Estimated by a model fitted to DFT

Formula, Theory, Remark, Interfacial work of separation [J m-2]
Re(0001) on WSi2(101) (molybdenum disilicide structure), surrogate r²SCAN+rVV10, "this method has passed no lab check, and failed one on pairs that react", 4.52
gallium phosphide (100) (F-43m)/molybdenum trioxide (100) (Pnma) junction, surrogate r²SCAN+rVV10, -, 0.87
P6/mmm HfB2(10-11) on Fd-3m LaMg2(110), surrogate r²SCAN+rVV10, -, 2.8
iron(110) (Im-3m)/ditantalum boride (001) (I4/mcm) junction, surrogate r²SCAN+rVV10, -, 5.09
aluminum(001) on a niobium disilicide (11−21) substrate, surrogate r²SCAN+rVV10, "this method has passed no lab check, and failed one on pairs that react", 2.58
Fm-3m Pd(111) on R-3 CaMgC2O6(10-11), surrogate r²SCAN+rVV10, this method failed a lab check: work of separation, 0.59
potassium telluride (110) (Fm-3m)/lead sulfide (100) (Fm-3m) junction, surrogate r²SCAN+rVV10, -, 0.42
Fm-3m Co(111) on Im-3m Cs(100), surrogate r²SCAN+rVV10, -, 1.15
Tl(0001) on C-ended Ti3AlC(001) (antiperovskite structure), surrogate r²SCAN+rVV10, "this method has passed no lab check, and failed one on pairs that react", 1.5
zinc(0001) on a corundum-structured alumina(11−20) substrate, surrogate r²SCAN+rVV10, this method failed a lab check: a work of adhesion's change between two substrates, 0.67
tungsten(110) on a Ca-ended calcium titanate (010) substrate, surrogate r²SCAN+rVV10, this method failed a lab check: a work of adhesion's change between two substrates, 1.47
molybdenum diphosphide (010) (Cmc2₁)/sodium lutetium sulfide (0001) (R-3m) junction, surrogate r²SCAN+rVV10, this method failed a lab check: work of separation, 0.39
titanium disilicide (001) (Fddd)/Co₂MnSi(211) (Fm-3m) junction, surrogate r²SCAN+rVV10, -, 4.34
barium(110) on a molybdenum mononitride (10−11) substrate, surrogate r²SCAN+rVV10, "this method has passed no lab check, and failed one on pairs that react", 1.96
scandium monogermanide (010) (Cmcm)/Zr₃Si(100) (P4₂/n) junction, surrogate r²SCAN+rVV10, -, 2.65
gold(001) on a zirconium disilicide (001) substrate, surrogate r²SCAN+rVV10, "this method has passed no lab check, and failed one on pairs that react", 2.68
I4/mmm Ba2ZnN2(001) on Ibam SiS2(010), surrogate r²SCAN+rVV10, -, 0.38
P42/mnm V8N(100) on I-42d AgAlS2(101), surrogate r²SCAN+rVV10, this method failed a lab check: work of separation, 2.64
Ama2 Sr2GeSe4(010) on I41/amd TiO2(101), surrogate r²SCAN+rVV10, -, 0.65
yttrium disilicide (001) (I4₁/amd)/SrTl(110) (Pm-3m) junction, surrogate r²SCAN+rVV10, -, 1.54
titanium aluminide (110) (P4/mmm)/lanthanum oxytelluride (102) (I4/mmm) junction, surrogate r²SCAN+rVV10, this method failed a lab check: work of separation, 1.17
pentatitanium trisilicide (0001) (P6₃/mcm)/TiRu(111) (Pm-3m) junction, surrogate r²SCAN+rVV10, -, 5.37
P63/mmc BN(0001) on P-62m CaAgAs(0001), surrogate r²SCAN+rVV10, -, 0.3
thallium bismuth sulfide (10-14) (R-3m)/cadmium selenide (110) (F-43m) junction, surrogate r²SCAN+rVV10, -, 0.56
Co₂FeSi(100) (Fm-3m)/tungsten carbide (11-20) (P-6m2) junction, surrogate r²SCAN+rVV10, -, 4.96
nickel monoaluminide (110) (Pm-3m)/Ca₃SiO(100) (Pnma) junction, surrogate r²SCAN+rVV10, this method failed a lab check: work of separation, 1.29
I-4 Zr3Te(100) on Pnma Ir3Si4(100), surrogate r²SCAN+rVV10, -, 3.39
platinum(110) (Fm-3m)/germanium(111) (Fd-3m) junction, surrogate r²SCAN+rVV10, this method failed a lab check: work of separation, 3.27
lanthanum(0001) (P6₃/mmc)/HoRh(110) (Pm-3m) junction, surrogate r²SCAN+rVV10, -, 2.29
Pd₃S(001) (Cmcm)/titanium disilicide (001) (Cmcm) junction, surrogate r²SCAN+rVV10, -, 3.05
TaIr₃(111) (Pm-3m)/YIr₂(111) (Fd-3m) junction, surrogate r²SCAN+rVV10, -, 4.53
germanium dioxide (10-10) (P3₁21)/silica(10-10) (P3₂21) junction, surrogate r²SCAN+rVV10, -, 4.73